ML estimates for known or invented materials

Crystal  Space group  Case  Theory  Remark  Result
RhCu<sub>4</sub>  #166  -  ML-r2SCAN meta-GGA  -  shear modulus 67 GPa
FeZrPtSi metallic glass (atomic ratio Fe:Zr:Pt:Si = 63:13:13:11)  -  -  ML-r2SCAN meta-GGA  a learned potential made the glass  energy of formation from the elements -0.18 eV/atom
Ca<sub>3</sub>GeBr<sub>2</sub>  #12  -  ML-r²SCAN+rVV10  -  m<sub>h</sub> 1.80 mₑ
potassium trichlorocadmate  #62  Cd on the K site (Cd<sub>K</sub>)  ML-HSE06 hybrid DFT  further charges may be stable  acceptor ionization energy (0/-) 4.20 eV
P-43m Cu3VS4(110) on Pnma GdScO3(100)  -  -  ML-r²SCAN+rVV10 with HSE06 band edges  4f levels left out  valence band offset of the film with respect to the substrate 1.80 eV
double-layer SrAsS<sub>3</sub>  -  -  ML-r²SCAN+rVV10  this method failed a lab check  W<sub>sep</sub> 0.260 J m-2
orthorhombic antimony selenide (100)/hexagonal gallium nitride (10-10) stack  -  -  ML-r²SCAN+rVV10  this method failed a lab check  ideal work of separation 0.65 J m-2
Gd2BiPd2  P21/m  -  ML-HSE06 hybrid DFT  -  estimated bandgap 0.00 eV
monolayer tungsten disulfide on an antimony(0001) electrode  -  -  ML-r²SCAN+rVV10 with HSE06 band edges  this method failed a lab check  electron Schottky barrier 0.40 eV
Ag3In on Ge(111)  -  -  ML-r2SCAN meta-GGA  -  interfacial energy γ 0.57 J m-2
monolayer bismuth oxybromide on a titanium carbide (100) electrode  -  -  ML-r²SCAN+rVV10 with HSE06 band edges  this method failed a lab check  electron Schottky barrier -0.20 eV
P63/mmc VP(10-10) on P21/c HfO2(10-1)  -  -  ML-r²SCAN+rVV10 with HSE06 band edges  this method failed a lab check  electron Schottky barrier 2.01 eV
amorphous Si56La26B18 oxide  -  -  ML-r²SCAN+rVV10  a learned potential made the glass  ρ 3.52 g cm⁻³
Hf<sub>5</sub>OsSn<sub>3</sub>  #193  (10-10) face  ML-DFT (PBEsol)  -  work function 4.33 eV
crystalline Mo<sub>3</sub>Ta on top of a-HfSiO<sub>4</sub>, interfacial oxygen 2 nm⁻²  -  -  ML-r2SCAN meta-GGA  a learned potential made the glass  work of separation W<sub>sep</sub> without relaxation 1.67 J m-2
K<sub>3</sub>Hf<sub>3</sub>Cr<sub>3</sub>Se<sub>8</sub>S<sub>4</sub>  #74  -  ML-r2SCAN meta-GGA  without LO-TO splitting  highest-frequency Γ mode without LO–TO splitting 352 1/cm
Al3Co2Si3Pd12C2  Cm  (010) surface  ML-RPBE  -  RPBE adsorption energy of CH<sub>3</sub> 0.56 eV
trigonal Ni<sub>2</sub>In<sub>3</sub>(0001)/rhombohedral cadmium chloride (0001) stack  -  -  ML-r²SCAN+rVV10  this method failed a lab check  ideal work of separation 0.26 J m-2
a-GeSiTe (atomic ratio Ge:Si:Te = 27:2:71)  -  -  ML-r²SCAN+D3  a learned potential made the glass  estimated bandgap without tail states 0.92 eV
a-La–Al–Hf–Y–O (11 at.% La, 10.7 at.% Al, 9.5 at.% Hf, 6.9 at.% Y and 61.9 at.% O)  -  -  ML-r2SCAN meta-GGA  a learned potential made the glass  static k value 18.2
RbRhSeS  #160  temperature: 300  ML-r²SCAN+rVV10  -  κ<sub>L</sub> (avg., isotopically pure, 300 K, r2SCAN-BTE) 7.5 W/(m·K)
GaSiAsSe  C2/m  -  ML-r²SCAN+rVV10  -  κ<sub>L</sub> (avg., isotopically pure, 300 K, r2SCAN-BTE) 19.9 W/(m·K)
Fe<sub>3</sub>NiMoO<sub>8</sub>  #63  -  ML-r²SCAN+U  -  m<sub>h</sub> 5.6 mₑ
InSb  P63mc  Sn on In's site, in the growth that favours it most  ML-r²SCAN+rVV10 with HSE06 band edges  further charges may be stable  defect formation energy E^f for a mid-gap Fermi level 0.15 eV